Estimated by a model fitted to DFT

{"compound": "orthorhombic HfO2 (hafnium dioxide)", "space_group": "Pca21, no. 29", "system": "interstitial vanadium atom neighboring a vacant Hf site", "method": "surrogate HSE", "remark": "shallow levels aren't counted", "transition level (−3/−4) above Ev [eV]": 5.34}
{"compound": "monoclinic ZrO2", "space_group": "P21/c", "system": "vacancy of O next to a vacancy of Zr", "method": "ML-predicted HSE", "remark": "shallow levels aren't counted", "triple acceptor level (−2/−3) above Ev [eV]": 4.97}
{"compound": "cubic gallium(III) arsenide", "system": "nearest-neighbor Va_Ga–Cl_As pair", "method": "estimated HSE", "remark": "shallow levels aren't counted", "donor level (+1/0) above Ev [eV]": 0.1}
{"compound": "diamond cubic silicon", "space_group": "Fd-3m, no. 227", "system": "nearest-neighbor K_i–Ag_Si pair", "method": "surrogate HSE", "remark": "shallow levels aren't counted", "donor level (+1/0) above Ev [eV]": 0.37}
{"compound": "zinc blende SiGe", "space_group": "F-43m, no. 216", "system": "nearest-neighbor Mn_i–Bi_Si pair, ordered alloy phase", "method": "ML-predicted HSE", "remark": "shallow levels aren't counted", "double donor level (+2/+1) above Ev [eV]": 0.48}
{"compound": "β-silicon nitride", "system": "nearest-neighbor Mn_i–K_Si pair", "method": "ML-predicted HSE", "remark": "shallow levels aren't counted", "donor level (+1/0) above Ev [eV]": 1.37}
{"compound": "CuAu-I ordered GaInAs2", "space_group": "P-4m2, no. 115", "system": "nearest-neighbor Fe_i–Cr_i pair, ordered alloy phase", "method": "ML-predicted HSE", "remark": "shallow levels aren't counted", "double donor level (+2/+1) above Ev [eV]": 0.36}
{"compound": "α-aluminium oxide", "system": "nearest-neighbor F_O–Be_Al pair", "method": "ML-HSE", "remark": "shallow levels aren't counted", "double donor level (+2/+1) above Ev [eV]": 0.39}